Machine-learning estimates for materials that may not exist (not first-principles results):

[ML-r2SCAN] amorphous CoHfB (atomic ratio Co:Hf:B = 79:10:11) (remark: a learned potential made the glass): mass density (ρ) = 9.71 g cm⁻³
[ML-r2SCAN+rVV10] amorphous As17Al83 (remark: a learned potential made the glass): mass density (ρ) = 3.53 g cm⁻³
[ML-r2SCAN+rVV10] amorphous Si–Sr–Al–Ti–O (19.9 at.% Si, 8.1 at.% Sr, 4.8 at.% Al, 4.1 at.% Ti and 63.2 at.% O) (remark: a learned potential made the glass): mass density (ρ) = 3.06 g cm⁻³
[ML-r2SCAN+rVV10] amorphous Si–Al–Ba–B–O (15.2 at.% Si, 14.4 at.% Al, 4.5 at.% Ba, 3.8 at.% B and 62.1 at.% O) (remark: a learned potential made the glass): mass density (ρ) = 2.91 g cm⁻³
[ML-r2SCAN+rVV10] amorphous GeSbTe (atomic ratio Ge:Sb:Te = 57:13:30) (remark: a learned potential made the glass): mass density (ρ) = 5.54 g cm⁻³
[ML-r2SCAN] amorphous FeCoSiB (atomic ratio Fe:Co:Si:B = 63:16:9:12) (remark: a learned potential made the glass): mass density (ρ) = 7.35 g cm⁻³
[ML-r2SCAN+rVV10] amorphous Zn–W–Ga–O (26.3 at.% Zn, 8.1 at.% W, 6.1 at.% Ga and 59.6 at.% O) (remark: a learned potential made the glass): mass density (ρ) = 5.89 g cm⁻³
[ML-r2SCAN+rVV10] amorphous SnGeAsSe (atomic ratio Sn:Ge:As:Se = 10:7:32:51) (remark: a learned potential made the glass): mass density (ρ) = 4.70 g cm⁻³
[ML-r2SCAN] amorphous Ni48Y52 (remark: a learned potential made the glass): mass density (ρ) = 5.92 g cm⁻³
[ML-r2SCAN+rVV10] amorphous Hf–Ta–Si–Zr–O (21 at.% Hf, 6.1 at.% Ta, 3.2 at.% Si, 1.9 at.% Zr and 67.7 at.% O) (remark: a learned potential made the glass): mass density (ρ) = 8.21 g cm⁻³
[ML-r2SCAN] amorphous MgBN (atomic ratio Mg:B:N = 6:24:70) (remark: a learned potential made the glass): mass density (ρ) = 2.72 g cm⁻³
[ML-r2SCAN+rVV10] amorphous Zn–Ge–Al–O (24.2 at.% Zn, 12.3 at.% Ge, 5.9 at.% Al and 57.6 at.% O) (remark: a learned potential made the glass): mass density (ρ) = 4.81 g cm⁻³
[ML-r2SCAN+rVV10] amorphous Ca48Al27Si25 oxynitride with 40% N (remark: a learned potential made the glass): mass density (ρ) = 2.96 g cm⁻³
[ML-r2SCAN+rVV10] amorphous Sb75Sn25 oxide (remark: a learned potential made the glass): mass density (ρ) = 5.91 g cm⁻³
[ML-r2SCAN+rVV10] amorphous Ti–Bi–Zr–O (18.2 at.% Ti, 10.5 at.% Bi, 6.3 at.% Zr and 64.9 at.% O) (remark: a learned potential made the glass): mass density (ρ) = 5.95 g cm⁻³
[ML-r2SCAN+rVV10] amorphous Ta–Si–Sr–O (15.3 at.% Ta, 13.4 at.% Si, 3.2 at.% Sr and 68.2 at.% O) (remark: a learned potential made the glass): mass density (ρ) = 5.19 g cm⁻³
[ML-r2SCAN+rVV10] amorphous Si–Al–Zr–O (21.4 at.% Si, 7.3 at.% Al, 5.9 at.% Zr and 65.5 at.% O) (remark: a learned potential made the glass): mass density (ρ) = 2.83 g cm⁻³
[ML-r2SCAN+rVV10] amorphous Si–Ge–Ti–O (21.7 at.% Si, 9 at.% Ge, 2.7 at.% Ti and 66.7 at.% O) (remark: a learned potential made the glass): mass density (ρ) = 2.66 g cm⁻³
[ML-r2SCAN] amorphous Co81B6Nb13 (remark: a learned potential made the glass): mass density (ρ) = 8.75 g cm⁻³
[ML-r2SCAN] amorphous LaSi (atomic ratio La:Si = 77:23) (remark: a learned potential made the glass): mass density (ρ) = 5.92 g cm⁻³
[ML-r2SCAN+rVV10] amorphous Te67Al22Si11 oxynitride with 47% N (remark: a learned potential made the glass): mass density (ρ) = 4.76 g cm⁻³
[ML-r2SCAN+rVV10] amorphous GeTeSeS (atomic ratio Ge:Te:Se:S = 25:31:25:19) (remark: a learned potential made the glass): mass density (ρ) = 4.36 g cm⁻³
[ML-r2SCAN+rVV10] amorphous Ta–Al–Zr–Sr–O (21.1 at.% Ta, 6 at.% Al, 2.5 at.% Zr, 1.9 at.% Sr and 68.6 at.% O) (remark: a learned potential made the glass): mass density (ρ) = 6.71 g cm⁻³
[ML-r2SCAN+rVV10] amorphous Si–Ti–Al–B–O (21.4 at.% Si, 6.2 at.% Ti, 3.8 at.% Al, 3.1 at.% B and 65.5 at.% O) (remark: a learned potential made the glass): mass density (ρ) = 2.43 g cm⁻³